Estimates, from a fitted model

Each compound, then its ML-estimated low-frequency dielectric constant
AlCoSe$_3$ is 13.3
Ba0.85Ca0.15ZrO3 is 53
Ba$_{1.5}$Sr$_{0.5}$MnGaS$_{5.5}$ (P4/mmm) is 12.7
CoBr is 7.4
AgNbZnO$_4$ is 15.0
C$_5$H$_7$CaO$_7$ is 4.34
RbGeNO is 8.6
Sr$_{0.16}$Ba$_{1.84}$Ce$_{0.018}$YbNbO$_{6.04}$ is 34.8
RbYb(CrSe$_4$)$_2$ is 11.9
In$_5$Si$_3$AgS$_{14}$ is 10.5
Ba$_2$PrTaO$_6$ is 40.3
Ba3Br2O5Tl2 is 15.3
SbI$_2$ (P2$_1$/c) is 18.6
Ba$_4$LuB$_3$O$_{10}$ is 11.5
K$_2$Se$_2$O$_7$ is 6.2
CdSb2Si is 15.2
CsMg0.4Ni0.6F3 is 6.1
Ba2Mg0.9Zn0.1WO6 is 18.7
Dy$_3$MnNiIO$_7$ is 16.2
Er$_3$Nb$_3$Pd$_2$Ru$_3$O$_{20}$ is 20.8
La$_{1.7}$Lu$_{0.3}$O$_3$ is 19.9
RbNb$_3$BrCl$_{15}$ is 7.0
BaHf0.54Ti0.46O3 is 59
Sc4Ni2As2S11 is 18.3